Machine-learning estimates (not calculations):

PdPtZnAl in F-43m by ML-r²SCAN -> states at Fermi level with spin-orbit coupling 0.351 per eV per atom